Machine-learning estimates, not calculations

Within ML-predicted HSE06, a complex of a zirconium atom occupying a hafnium site and an extra, interstitial manganese atom in monoclinic HfO2 (remark: shallow levels aren't counted) is found to have a ε(+4/+3) referenced to the valence band edge of 1.45 eV.